A fitted model's guesses (not calculations):

## FeHf4Rh5 (C2/m, #12)
ML-r²SCAN results
plasma energy ħω_p: 2.98 eV

## Sb3Al on amorphous ZrO2
ML-r²SCAN results
remark: a learned potential made the glass; this method failed a lab check
effective workfunction Φ_eff: 3.95 eV